Estimated by a model fitted to DFT

formula	theory	remark	work of separation W_sep [J/m2]
Cr2AlC (0001) deposited on Zr (10-11)	ML-r2SCAN+rVV10	-	4.4
ZrRu (100) deposited on K3AuO (100)	ML-r2SCAN+rVV10	this method failed a lab check: work of separation	1.1
TaB2 (10-11) deposited on Ni (100)	ML-r2SCAN+rVV10	-	4.1
Cu3Ge (100) deposited on ErMg (111)	ML-r2SCAN+rVV10	-	2.6
Cu (110) deposited on Pt (110)	ML-r2SCAN+rVV10	-	4
I-4 BAsO4(100) on Pnnm CaBr2(100)	ML-r2SCAN+rVV10	-	0.7
I4/mcm Co2B(110) on Immm RbO(011)	ML-r2SCAN+rVV10	this method failed a lab check: work of separation	0.5
BaTiSi3O9 (0001) deposited on hexagonal GaN (0001)A	ML-r2SCAN+rVV10	-	2.5
Y(0001) on Mo-ended Mo3Si(001) (A15 structure)	ML-r2SCAN+rVV10	this method has passed no lab check, and failed one on pairs that react	3.1
SrRuO3 (010) deposited on Cu3TaSe4 (100)	ML-r2SCAN+rVV10	this method failed a lab check: work of separation	1.1
ZnGa2O4 (100) deposited on Ba2CaWO6 (110)	ML-r2SCAN+rVV10	-	2.1
Ba3SnO (110) deposited on Pd3B (001)	ML-r2SCAN+rVV10	-	1.8
Zr9S2 (001) deposited on Li2AgSb (100)	ML-r2SCAN+rVV10	this method failed a lab check: work of separation	2.4
P63/mmc Hf(10-11) on Im-3m Na(100)	ML-r2SCAN+rVV10	-	1.1
WSi2 (001) deposited on NaF (100)	ML-r2SCAN+rVV10	this method failed a lab check: work of separation	0.3
Ti2GaC (0001) deposited on YbIn (100)	ML-r2SCAN+rVV10	-	3.4